Values estimated by a neural network for real and hypothetical materials (not first-principles results).

CdS in F-43m, In on Cd's site, in the growth that favours it most; ML-r2SCAN with HSE06 band edges (remark: further charges may be stable); formation energy with Fermi level in mid gap -0.61 eV
MgCaTe2 (magnesium calcium telluride) in Pmc2_1, aluminum dopant on a magnesium site, Δμ at the growth limit of lowest defect ΔH_f; ML-r2SCAN+rVV10 with HSE06 band edges (remark: further charges may be stable); formation energy with Fermi level in mid gap 0.19 eV